Surrogate-model predictions

compound  method  remark  work of separation [J/m²]
tetragonal Ta2Ni(110)/cubic CuI(100)  surrogate r2SCAN+rVV10  this method failed a lab check: work of separation  2.1
α-MoB(001)/hcp Lu(10-11)  surrogate r2SCAN+rVV10  -  3.81
P63/mmc Mg(10-11) on Fd-3m ScNi2(100)  surrogate r2SCAN+rVV10  -  2.53
Pb(001)/LiAlO2(100) (γ-LiAlO2 structure) interface  surrogate r2SCAN+rVV10  this method failed a lab check: a work of adhesion's change between two substrates  0.32